A fitted model's guesses for possibly hypothetical materials (not simulated directly):

Ba6Mg7MnSn4N15 (Pmna), (001) surface plane | ML-r²SCAN | ionization potential (IP): 2.47 eV
ordered Ge0.25Si0.75 (P-4m2), point defect Al_Ge, growth conditions most conducive to defect formation | ML-r2SCAN with HSE06 band edges (remark: further charges may be stable) | formation energy for E_F in the middle of the band gap: 0.65 eV
Ni5SiBi (P4/mmm) | ML-r²SCAN | E_f: -0.11 eV/atom
Cu2CdSiSeS3 (P-1) | ML-r2SCAN+rVV10 | E_f: -0.58 eV/atom
Pd5InAs (Pmm2) | ML-r²SCAN | mean linear CTE at room temperature: 13.1 10⁻⁶/K
InScAsP (R3m), (01-15) surface plane, from the bulk band edges | ML-r²SCAN | ionization potential (IP): 4.70 eV
FeCo3Ge3Se5 (Pca21), (010) surface plane | ML-RPBE | RPBE-calculated hydrogen adsorption energy ΔE_H*: 0.00 eV
chalcopyrite AgGaTe2, (Ag_Ga + Ga_Ag) defect complex, charge: 0 | ML-r²SCAN | close anti-site pair energy: 1.13 eV